Values estimated by a neural network for possibly hypothetical materials

According to ML-r2SCAN and r2SCAN+rVV10, monoclinic LaSnSe3 [P2_1/c] has a static dielectric constant of 20.

At the ML-r2SCAN+rVV10 with HSE06 band edges level, Pm-3m NiAl(110) on Cmc21 Rb2Se3(110) (remark: this method failed a lab check) shows an electron barrier of 0.9 eV.

According to ML-r2SCAN+rVV10, amorphous As41Sb25Se34 (remark: a learned potential made the glass) has a Young's modulus of 22 GPa.

At the ML-r2SCAN meta-GGA level, orthorhombic Pt6Cu2Al [Fmmm] shows a bulk modulus of 231 GPa.

According to ML-r2SCAN+D3, amorphous Se0.51Ge0.41Si0.08 (remark: a learned potential made the glass) has a predicted gap without tail states of 1.6 eV.

At the ML model of a learned potential level, amorphous La0.4Si0.37Al0.19Sr0.04Ox shows a density of 4.3 g/cm³.

According to ML-HSE06 hybrid DFT, tetragonal C13H19BO3 [I-4m2] has a predicted band gap of 5.3 eV.

At the ML model of a learned potential level, amorphous Si0.62Mg0.25Sr0.13Ox shows a density of 2.7 g/cm³.

According to ML-r2SCAN+rVV10, monolayer HfS2 on Cr(100) has a unrelaxed work of separation of 3.3 J/m².

According to ML-r2SCAN meta-GGA, a (100)-oriented surface of monoclinic Ca4IrPd [C2/c] has a work function of 2.7 eV.

According to ML-r2SCAN meta-GGA, Zr3Nb4N8 [P2/m] has a formation energy of -1.5 eV/atom.

At the ML-r2SCAN+rVV10 level, tetragonal LaCdTi [I4/mmm] shows a predicted band gap of 0.0 eV.

At the ML-r2SCAN with HSE06 band edges level, S on the Zn site (S(Zn)) in cubic BeZn3S4 [P-43m] (remark: further charges may be stable) shows a transition level above valence band (+1/0) of 0.8 eV.

At the ML-r2SCAN+rVV10 with HSE06 band edges level, Cu (110) on HfGeTe4 (010) (remark: this method failed a lab check) shows an electron barrier of 0.3 eV.

At the ML-r2SCAN meta-GGA level, CaPt2Al5 [Immm] shows a formation energy of -0.9 eV/atom.

According to ML-r2SCAN with HSE06 band edges, the ErSi/GaN (10-10) metal-semiconductor junction (remark: this method failed a lab check; 4f levels left out) has an electron barrier of 1.0 eV.

At the ML-r2SCAN+rVV10 level, monoclinic LiS2O6F2 [P2_1/c] shows a bulk modulus of 16 GPa.

According to an ML model of the study of a defect (r2SCAN, against HSE06's band edges), interstitial H in GeSi3 [P-4m2] (remark: further charges may be stable) has a defect's formation energy in mid-gap, under the growth that favours it of 2.1 eV.

According to ML-r2SCAN meta-GGA, a (021)-oriented surface of orthorhombic CaSnGe [Cmcm] has a work function of 3.8 eV.

At the ML-r2SCAN+rVV10 level, amorphous Ta0.53Bi0.35Nb0.12Ox (remark: a learned potential made the glass) shows a density of 7.7 g/cm³.

At the ML-r2SCAN meta-GGA level, InAl2N3 [Cc] shows an electronic permittivity by r2SCAN of 5.0.

At the ML-r2SCAN meta-GGA level, a (11-20)-oriented surface of rhombohedral InTa2O3Re4 [R-3m] shows a surface energy of 1.8 J/m2.

At the ML-r2SCAN meta-GGA level, Al2In2Ga4NiAu18 [C2/m] shows a plasma frequency of 5.1 eV.

According to ML-r2SCAN+rVV10 with HSE06 band edges, Ho2O3 (100)/cubic GaN (100) (remark: 4f levels left out) has a valence offset (film less substrate) of -1.6 eV.

At the ML-HSE06 with spin–orbit coupling level, a Ge0.4375Si0.5625/Ga0.625In0.375P heterostructure (substrate: Si0.125Ge0.875(001)) (remark: this method failed a lab check) shows a hole barrier from the first layer into the second of 0.5 eV.

At the ML-HSE06 hybrid DFT level, a Rh-on-Ti substitution (Rh(Ti)) in monoclinic titanium pyroarsenate (TiAs2O7) [C2/c] (remark: further charges may be stable) shows a transition level above valence band (0/-1) of 2.2 eV.

At the ML-r2SCAN meta-GGA level, the (001) surface of CaPdHg5 [P4/mmm] shows a work function of 3.9 eV.

At the ML-r2SCAN meta-GGA level, triclinic Ba9Cd4Pt3 [P1] shows a shear modulus of 9 GPa.

At the ML-r2SCAN meta-GGA level, monoclinic Ba5Sr [C2/m] shows a bulk modulus of 9 GPa.

At the ML-r2SCAN meta-GGA level, Mg dissolved in Mo at 550 K shows a free energy of segregation to grain boundaries of -0.5 eV.

According to an ML model of the study of a defect (r2SCAN+rVV10, against HSE06's band edges), H at an interstitial site (H(i)) in trigonal Ca3MgSnTe5 [P3m1] (remark: further charges may be stable) has a defect's formation energy in mid-gap, under the growth that favours it of 1.2 eV.

According to ML-r2SCAN+rVV10, In (101)/LuN (100) (remark: this method failed a lab check) has a work of separation of 1.0 J/m².